Surrogate-model predictions for known or invented materials (not first-principles results).

Compound	Symmetry	Theory	Highest polar LO phonon frequency [cm^-1]
As2 Cu2 Mg1 S6 Zn3	P-1	ML-r²SCAN+rVV10 and r²SCAN	397
Li4Mn3O8	R-3	ML-PBEsol+U	723
NaHSO4	P21/c	ML-DFT (r2SCAN)	3246
Ba1 O6 Sc2 Zr1	C2/m	ML-DFT (r2SCAN)	719
Cu2 Ge1 O4	Pnma	ML-DFT (r2SCAN)	842
Cd1 O4 Ti1 Zn1	Imma	ML-r²SCAN+U and HSE06	707
Cl6 Cs4 Pb1	R-3c	ML-r²SCAN and r²SCAN+rVV10	193
Bi2Se2O	R3m	ML-r²SCAN and r²SCAN+rVV10	430
BaLa2Te4	Pnma	ML-r²SCAN+rVV10 and r²SCAN	170
Ba1 Mn1 O8 P2	P-1	ML-r²SCAN+U and HSE06	1183
CdCr2SeS3	Imm2	ML-r²SCAN and r²SCAN+rVV10	373
sodium tetrahydroxoborate	P2_12_12_1	ML-r²SCAN and HSE06	3763
ErInSe3	Cmc21	ML-r²SCAN+rVV10 and r²SCAN	244
Cu1 Li2 O9 S2	I4/mmm	ML-r²SCAN+U and HSE06	1340
O9 Rb2 Si3 Zr1	C2	ML-DFT (r2SCAN)	1150
In2 Mg1 N4 Sn1	I-42m	ML-DFT (r2SCAN)	666
Mg1 S1 Se1 Zn1	R3m	ML-r²SCAN and r²SCAN+rVV10	386
Al2 Cu2 Se1 Te3	C2	ML-r²SCAN and r²SCAN+rVV10	353
Au3 B1 O5	P2_1/c	ML-PBEsol+U	1229
Cd2 O1 S1	R3m	ML-r²SCAN and r²SCAN+rVV10	460
Rb2ZnCl4	Pnma	ML-r²SCAN+rVV10 and r²SCAN	333
Ac1 B3 O6	C2/c	ML-DFT (r2SCAN)	1538
Bi4 Ca6 Mg20 S3 Te17	P2/c	ML-DFT (r2SCAN)	335
Ge1 Rb1 S2 Se1 Tl1	C2/m	ML-r²SCAN and r²SCAN+rVV10	418
Se4 Si1 Sr2	P2_1/m	ML-r²SCAN and r²SCAN+rVV10	451
SeIrF6	P-1	ML-r²SCAN and HSE06	646
Mo2 O8 Sn1	P2/c	ML-DFT (r2SCAN)	978
Mn2 O8 Zn3	Cmce	ML-r²SCAN+U and HSE06	882
Cu1 Ge1 Nd3 Te7	P6_3	ML-DFT (r2SCAN)	235
Ag1 La1 S1 Se2 Sr1	Cmcm	ML-DFT (r2SCAN)	260
Ho1 I1 O1	P4/nmm	ML-DFT (r2SCAN)	571
Ba1 Be1 Ge1 O9 Sc2 Zn2	P1	ML-DFT (r2SCAN)	877